Estimated by a model fitted to DFT

formula & space group & case & method & result \\
\hline
3C-SiC & F-43m & complex of Ge at a C site and a Pd atom occupying a Si site & estimated HSE06 & energy released by the reaction Ge_C(+1) + Pd_Si(+1) → Ge_C–Pd_Si(+2) 0.93 eV \\
zinc-blende GaAs & F-43m & one Ge atom in place of a host Ga atom as a nearest neighbour of an extra H atom between lattice sites & estimated HSE06 & binding energy associated with Ge_Ga(+1) + H_i(-1) → Ge_Ga–H_i(0) 0.75 eV \\
diamond-cubic Ge & - & magnesium at a germanium site paired with substitutional silicon on the germanium sublattice & estimated HSE06 & reaction energy gain for Mg_Ge(-2) + Si_Ge(0) → Mg_Ge–Si_Ge(-2) -0.03 eV \\
bixbyite Y2O3 & - & interstitial Na and the Al-on-Y substitution side by side & ML-predicted HSE06 & binding energy for all-neutral constituents 0.89 eV \\
rutile TiO2 & - & Zr_Ti-Cu_i pair & estimated HSE06 & binding energy of the +1 complex -0.01 eV \\
wurtzite AlN & P63mc & single Re atom replacing Al and substitutional S on the N site side by side & surrogate HSE06 & binding energy of the pair in charge state +4 -1.79 eV \\
hafnon (HfSiO4) & - & Mg_Hf substitutional defect immediately neighbouring a single Mg atom replacing Si & surrogate HSE06 & fixed-charge binding energy for Mg_Hf(-1) + Mg_Si(0) → Mg_Hf–Mg_Si(-1) 1.41 eV \\
wurtzite ZnO & - & Ga atom occupying an O site next to a Zr atom occupying a Zn site & surrogate HSE06 & Fermi-level-dependent binding energy at the valence band's top -1.89 eV \\
Cu2O & Pn-3m & first-neighbour pair formed by the C-on-Cu substitution and the C-on-Cu substitution & ML-predicted HSE06 & binding energy of the +2 complex 0.92 eV \\
zinc-blende AlAs & F-43m & nearest-neighbor pair of a F_i interstitial and substitutional Te on the As sublattice & ML-estimated HSE06 & fixed-charge binding energy (q = +2) -0.32 eV \\
wurtzite GaN & P63mc & C_Ga-I_N pair & ML-predicted HSE06 & energy gain upon C_Ga(+1) + I_N(0) → C_Ga–I_N(+1) 2.11 eV \\
beta-Si3N4 & P63/m & complex of As at a N site and Re on the Si site & ML-estimated HSE06 & fixed-charge binding energy (q = +3) -0.03 eV \\